Predictions of a model fitted to DFT for real and hypothetical materials:

compound	symmetry	theory	optical dielectric constant
Cu₂Sn₂SbP₃	C2, monoclinic	ML-r2SCAN and r2SCAN+rVV10	16.8